Machine-learning estimates, not calculations

Pnma Sr2Sn(001) on Pnma NaMgF3(010)
functional: ML-estimated r2SCAN+rVV10
work of separation: 0.57 J/m²

Fd3̄m YIr₂(110) on Fm3̄m SrSe(100)
functional: ML-estimated r2SCAN+rVV10
remark: this method failed a lab check: work of separation
work of separation: 1.55 J/m²

P6/mmm YSi2(10-11) on R-3m Bi3Se4(0001)
functional: ML-estimated r2SCAN+rVV10
work of separation: 0.78 J/m²

R3̄m RbLaS₂(101̄4) on Pnma MgB₄(101)
functional: ML-estimated r2SCAN+rVV10
work of separation: 1.34 J/m²

I4/mmm Y₂BiO₂(103) on I4/mmm TaNi₂(001)
functional: ML-estimated r2SCAN+rVV10
work of separation: 2.36 J/m²

F4̄3m AlP(111)B on Pc Ag₂ZnSiS₄(010)
functional: ML-estimated r2SCAN+rVV10
work of separation: 0.63 J/m²

I4/mmm La₂BiO₂(101) on I4₁/amd TiO₂(112)
functional: ML-estimated r2SCAN+rVV10
remark: this method failed a lab check: work of separation
work of separation: 1.51 J/m²

R3̄m PtCoO₂(0001) on P6₃/mmc Hf(0001)
functional: ML-estimated r2SCAN+rVV10
work of separation: 7.43 J/m²

Fm-3m Cu(110) on Fd-3m MgCu2(100)
functional: ML-estimated r2SCAN+rVV10
work of separation: 2.93 J/m²

CuPd(110) on LaOCl(001) (matlockite structure)
functional: ML-estimated r2SCAN+rVV10
remark: this method failed a lab check: a work of adhesion's change between two substrates
work of separation: 0.65 J/m²

Pnma Ca₃SiO(001) on F4̄3m ScPtSb(110)
functional: ML-estimated r2SCAN+rVV10
work of separation: 1.52 J/m²

P63/mmc Cd(10-10) on Fm-3m Ir2P(110)
functional: ML-estimated r2SCAN+rVV10
work of separation: 2.44 J/m²

Ni(001)/NiGe(210) (MnP structure) interface
functional: ML-estimated r2SCAN+rVV10
remark: this method has passed no lab check, and failed one on pairs that react
work of separation: 3.32 J/m²

Im3̄m W(111) on Pm3̄m TaIr₃(100)
functional: ML-estimated r2SCAN+rVV10
work of separation: 5.44 J/m²

P6̄m2 NbN(101̄0) on F4̄3m InAs(110)
functional: ML-estimated r2SCAN+rVV10
remark: this method failed a lab check: work of separation
work of separation: 0.69 J/m²

Pd(001) on ZnTiO3(0001) (ilmenite structure)
functional: ML-estimated r2SCAN+rVV10
remark: this method failed a lab check: a work of adhesion's change between two substrates
work of separation: 1.26 J/m²